These calculated values have been blurred a little, so none is exact.

The predicted E_seg per defect for the O-doped Cu Σ3(112) grain boundary (interstitial site 1), using approximate r2SCAN meta-GGA, is about -1.09 eV.
The predicted lowest total energy found for defects 5.45 Å apart minus that of the nearest pair in the -2 charge state for a substitutional B atom paired with a substitutional B atom in silicon, using approximate r2SCAN meta-GGA, is -0.55 eV.
The entry for Ge on In's site next to N on O's site in bixbyite In2O3 (Ia-3) records the approximate HSE06 hybrid DFT metastable (3+/2+) defect level below the bottom of the conduction band as about 1.36 eV.
With the approximate r2SCAN meta-GGA functional, the metastable (3+/2+) defect level above the top of the valence band for C on O's site next to Ca on Hf's site in monoclinic HfO2 (P21/c) works out to 0.8 eV.
Approximate r2SCAN meta-GGA puts the energy of an interstitial at the interface relative to the main interface site for the GaAs/Ge(110) heterojunction with Cu incorporated interstitially at the interface (1.46×10¹⁴/cm²) (remark: another sort of site lies lower) at about -0.06 eV.
Approximate HSE06 hybrid DFT metastable (2-/3-) defect level above the top of the valence band for F on O's site next to P on Si's site in ZrSiO4 (I41/amd): about 6.4 eV.
